{"compound": "Re(0001) bonded to ZnTiO3(10−14)", "method": "ML-r2SCAN+rVV10 with HSE06 band edges", "n-type barrier height [eV]": 1.4}
{"compound": "Fe(110) bonded to Sr2TiO4(001)", "method": "ML-r2SCAN+rVV10 with HSE06 band edges", "n-type barrier height [eV]": 0.0}
{"compound": "Fe(110) bonded to polar orthorhombic hafnia-structured HfO2(100)", "method": "ML-r2SCAN+rVV10 with HSE06 band edges", "n-type barrier height [eV]": 1.9}
{"compound": "Ru(0001) bonded to MgF2(110)", "method": "ML-r2SCAN+rVV10 with HSE06 band edges", "n-type barrier height [eV]": 3.1}
{"compound": "Cu(111) bonded to Sr-terminated SrZrO3(101)", "method": "ML-r2SCAN+rVV10 with HSE06 band edges", "n-type barrier height [eV]": 2.0}
{"compound": "CuPd(110) bonded to BeO(10−10)", "method": "ML-r2SCAN+rVV10 with HSE06 band edges", "n-type barrier height [eV]": 5.6}
{"compound": "Mo(110) on SnO2(101) (rutile structure)", "method": "ML-r2SCAN+rVV10 with HSE06 band edges", "n-type barrier height [eV]": -0.3}
{"compound": "Re(0001) on LaAlO3(10−10) (rhombohedral perovskite structure)", "method": "ML-r2SCAN+rVV10 with HSE06 band edges", "n-type barrier height [eV]": 1.9}
{"compound": "Fe(110) on B2O3(01−11) (trigonal boria structure)", "method": "ML-r2SCAN+rVV10 with HSE06 band edges", "n-type barrier height [eV]": 3.3}
{"compound": "CuAu(101) bonded to KMgF3(110)", "method": "ML-r2SCAN+rVV10 with HSE06 band edges", "n-type barrier height [eV]": 3.9}
{"compound": "Pd(001) bonded to CaWO4(001)", "method": "ML-r2SCAN+rVV10 with HSE06 band edges", "n-type barrier height [eV]": 1.7}
{"compound": "NiAl(110) bonded to MgSiN2(100)", "method": "ML-r2SCAN+rVV10 with HSE06 band edges", "n-type barrier height [eV]": 3.2}
{"compound": "Ir(001) bonded to BaWO4(001)", "method": "ML-r2SCAN+rVV10 with HSE06 band edges", "n-type barrier height [eV]": 2.5}
{"compound": "Ni(001) bonded to LiCl(001)", "method": "ML-r2SCAN+rVV10 with HSE06 band edges", "n-type barrier height [eV]": 3.6}
{"compound": "RuAl(110) bonded to LiCl(001)", "method": "ML-r2SCAN+rVV10 with HSE06 band edges", "n-type barrier height [eV]": 3.8}
{"compound": "Co(0001) on LiF(001) (rock salt structure)", "method": "ML-r2SCAN+rVV10 with HSE06 band edges", "n-type barrier height [eV]": 6.4}
{"compound": "Na(110) bonded to Sr-terminated SrHfO3(101)", "method": "ML-r2SCAN+rVV10 with HSE06 band edges", "n-type barrier height [eV]": 1.9}
{"compound": "Pb(111) bonded to NaTaO3(120)", "method": "ML-r2SCAN+rVV10 with HSE06 band edges", "n-type barrier height [eV]": -0.1}
{"compound": "Ca(111) on AlN(10−10) (wurtzite structure)", "method": "ML-r2SCAN+rVV10 with HSE06 band edges", "n-type barrier height [eV]": 2.5}
{"compound": "Ca(111) bonded to LaAlO3(10−14)", "method": "ML-r2SCAN+rVV10 with HSE06 band edges", "n-type barrier height [eV]": 0.7}
{"compound": "AgMg(110) bonded to LiYF4(112)", "method": "ML-r2SCAN+rVV10 with HSE06 band edges", "n-type barrier height [eV]": 3.0}
{"compound": "K(110) bonded to corundum-structured Al2O3(0001)", "method": "ML-r2SCAN+rVV10 with HSE06 band edges", "n-type barrier height [eV]": 2.9}
{"compound": "Rh(111) bonded to HfGeO4(001)", "method": "ML-r2SCAN+rVV10 with HSE06 band edges", "n-type barrier height [eV]": 2.3}
{"compound": "CuAu(101) bonded to NaTaO3(010)", "method": "ML-r2SCAN+rVV10 with HSE06 band edges", "n-type barrier height [eV]": 0.9}
{"compound": "Rh(001) on Sr-ended SrSnO3(010) (orthorhombic perovskite structure)", "method": "ML-r2SCAN+rVV10 with HSE06 band edges", "n-type barrier height [eV]": 0.6}
{"compound": "TiN(001) bonded to LiTaO3(10−10)", "method": "ML-r2SCAN+rVV10 with HSE06 band edges", "n-type barrier height [eV]": 0.7}
{"compound": "Ru(0001) bonded to LiYF4(112)", "method": "ML-r2SCAN+rVV10 with HSE06 band edges", "n-type barrier height [eV]": 4.2}
{"compound": "Zr(0001) bonded to NaF(001)", "method": "ML-r2SCAN+rVV10 with HSE06 band edges", "n-type barrier height [eV]": 2.1}
{"compound": "Cu3Au(111) bonded to ZnTiO3(0001)", "method": "ML-r2SCAN+rVV10 with HSE06 band edges", "n-type barrier height [eV]": 2.2}
{"compound": "Ni(111) bonded to LaAlO3(10−14)", "method": "ML-r2SCAN+rVV10 with HSE06 band edges", "n-type barrier height [eV]": 1.7}
{"compound": "Al3Sc(111) bonded to YF3(111)", "method": "ML-r2SCAN+rVV10 with HSE06 band edges", "n-type barrier height [eV]": 3.4}
{"compound": "Pb(001) bonded to TiO2-terminated SrTiO3(001)", "method": "ML-r2SCAN+rVV10 with HSE06 band edges", "n-type barrier height [eV]": 0.3}